Estimates from a network trained on simulations for known or invented materials (not calculations)

When Sn7TeO16 (space group P1) is calculated with ML-r²SCAN, the bulk modulus B is 184 GPa.
We ran ML-r2SCAN+rVV10 on Tl(0001) on BAs(110) (zinc blende structure) (remark: this method failed a lab check) and found that its ideal work of separation is 0.88 J/m².
We ran ML-r²SCAN on the (021) surface of CeNiAl4 (space group Cmcm) and found that its E_ads(H) from r2SCAN is -0.72 eV.
When a-Sr41Te40Se19 (at.%) is calculated with ML-r2SCAN+rVV10 (remark: a learned potential made the glass), the formation energy is -1.30 eV atom⁻¹.